Surrogate-model predictions for materials that may not exist

## BBe3LiO5 [P21]
ML-HSE06 results
predicted bandgap: 9.3 eV

## hexagonal CdSe(11-20) on top of cubic KBr(100)
ML-r²SCAN+rVV10 results
remark: this method failed a lab check
work of separation: 0.2 J/m²